Formula & Symmetry & Method & Remark & ω_max(Γ) [1/cm] \\
\hline
Be4Ge2PtCN8 & P-1 & ML-r²SCAN & without LO-TO splitting & 1708 \\